Estimated by a model fitted to DFT

compound	functional	remark	W_sep [J m⁻²]
Ni(111) deposited on Pd-terminated PdCoO₂(0001)	ML-estimated r2SCAN+rVV10	this method has passed no lab check, and failed one on pairs that react	4.75
Sr(001) on Ni2B(112) (CuAl2 structure)	ML-estimated r2SCAN+rVV10	this method has passed no lab check, and failed one on pairs that react	2.36
cubic CuBr(110)/cubic Ag₂O(110)	ML-estimated r2SCAN+rVV10	-	0.62
D019 Ti₃Al(101̄0)/hexagonal SrIn₂P₂(0001)	ML-estimated r2SCAN+rVV10	this method failed a lab check: work of separation	2.65
cubic HoTe(100)/cubic TiRu(111)	ML-estimated r2SCAN+rVV10	-	2.46
cubic Laves phase NdMg₂(110)/tetragonal Cu₂ZnGeSe₄(101)	ML-estimated r2SCAN+rVV10	this method failed a lab check: work of separation	2.3
γ-Ni(111)/orthorhombic ThSe₂(100)	ML-estimated r2SCAN+rVV10	this method failed a lab check: work of separation	1.61
P63/mmc TiSe(10-10) on Fm-3m PbS(100)	ML-estimated r2SCAN+rVV10	this method failed a lab check: work of separation	0.26
Fe(110) deposited on Nb₂C(011̄1)	ML-estimated r2SCAN+rVV10	this method has passed no lab check, and failed one on pairs that react	4.18
cubic SrO(100)/cubic Rb₂SnCl₆(100)	ML-estimated r2SCAN+rVV10	-	0.24
P63/mmc Zr2InN(0001) on F-43m BN(111)A	ML-estimated r2SCAN+rVV10	this method failed a lab check: work of separation	4.05
antifluorite Na₂Te(110)/orthorhombic SrGd₂O₄(001)	ML-estimated r2SCAN+rVV10	-	0.65
Fd-3m LaRh2(110) on Pnma MoO3(100)	ML-estimated r2SCAN+rVV10	this method failed a lab check: work of separation	2.77
cubic perovskite KMgH₃(110)/cubic GaAs(110)	ML-estimated r2SCAN+rVV10	-	1.13
tetragonal BaTe₂(101)/tetragonal AlGaAs₂(001) [zincblende (100)]	ML-estimated r2SCAN+rVV10	-	0.78
Fm-3m Ir2P(111) on Pm-3m AuZn(111)	ML-estimated r2SCAN+rVV10	-	2.73